Neural-network predictions:

ML-r2SCAN gives Ca2Fe (Pnma) a formation energy of 0.2 eV/atom.
ML-RPBE gives the (20-1) surface of YFeB14 (C2) an adsorption energy of S by RPBE of -1.9 eV.
an ML model of a dielectric-dependent hybrid + spin-orbit coupling predicts that the PbSnxTi1−xO3 (x = 0.75)/PbTiO3 heterojunction, strained to KTaO3 (001) (remark: this method failed a lab check) has an electron barrier from the first layer into the second of -0.5 eV.
ML-r²SCAN with HSE06's shift gives amorphous Zr49Fe37Ge14 oxide (remark: a learned potential made the glass; this method failed a lab check) a predicted Tauc gap of 4.4 eV.